formula & method & remark & ideal work of separation [J/m²] \\
\hline
silver (111) in contact with aluminum nitride (11−20) (wurtzite type) & ML-r²SCAN+rVV10 & this method failed a lab check & 1.19 \\
tantalum (110) in contact with vanadium disilicide (0001) (C40 type) & ML-r²SCAN+rVV10 & this method failed a lab check & 4.88 \\
nickel (111) in contact with titanium carbide (110) (rock salt type) & ML-r²SCAN+rVV10 & this method failed a lab check & 4.81 \\
Cu$_{3}$Au (111) in contact with ditungsten carbide (111) (ζ-Fe2N type) & ML-r²SCAN+rVV10 & this method failed a lab check & 3.04 \\
palladium (111) in contact with N-terminated tantalum nitride (10−12) (tungsten carbide structure) & ML-r²SCAN+rVV10 & this method failed a lab check & 2.37 \\
bismuth (0001) in contact with tungsten disilicide (110) (molybdenum disilicide type) & ML-r²SCAN+rVV10 & this method failed a lab check & 1.11 \\
Fe(110) on LaAlO3(10−14) (rhombohedral perovskite structure) & ML-r²SCAN+rVV10 & this method failed a lab check & 1.74 \\
tantalum (110) in contact with VSi-terminated trivanadium silicide (001) (A15 type) & ML-r²SCAN+rVV10 & this method failed a lab check & 4.82 \\
copper (111) in contact with Sr-terminated strontium molybdate(IV) (001) (cubic perovskite type) & ML-r²SCAN+rVV10 & this method failed a lab check & 1.27 \\
W(110) on CoSi2(110) (fluorite structure) & ML-r²SCAN+rVV10 & this method failed a lab check & 4.88 \\
antimony (0001) in contact with TiSi-terminated pentatitanium trisilicide (10−11) (Mn5Si3 type) & ML-r²SCAN+rVV10 & this method failed a lab check & 1.64 \\
iridium (111) in contact with dinickel silicide (100) (Co2Si type) & ML-r²SCAN+rVV10 & this method failed a lab check & 4.21 \\
Cu$_{3}$Au (111) in contact with titanium dioxide (100) (rutile structure) & ML-r²SCAN+rVV10 & this method failed a lab check & 0.65 \\
V(110) on CoSi2(111) (fluorite structure) & ML-r²SCAN+rVV10 & this method failed a lab check & 4.65 \\
rhodium (001) in contact with Sn-terminated titanium tin carbide (0001) (211 MAX type) & ML-r²SCAN+rVV10 & this method failed a lab check & 4.26 \\
CoAl(110) on B-ended ScB2(0001) (aluminium diboride structure) & ML-r²SCAN+rVV10 & this method failed a lab check & 4.89 \\